Ca6Ag5Sn in Immm, (001) surface | ML-r²SCAN | work function: 2.95 eV